Approximate values from a learned model for materials that may not exist:

With ML-GW (G0W0@r2SCAN), we obtain for Li2SrTiSe4 [I-42m] a predicted E_g of 3.04 eV. Calculations on CaAg2P4SeO14 [Cm, No. 8] with ML-HSE06 hybrid DFT yield a predicted E_g of 3.76 eV.